formula & space group & theory & result \\
\hline
GaAl$_{7}$Au$_{3}$ & P3m1, no. 156 & ML-r²SCAN & cohesive energy 3.80 eV/atom \\
V$_{4}$OTe$_{9}$I$_{4}$ & C2/c, no. 15 & ML-r²SCAN+rVV10 & estimated min. direct gap (incl. SOC) 0.65 eV \\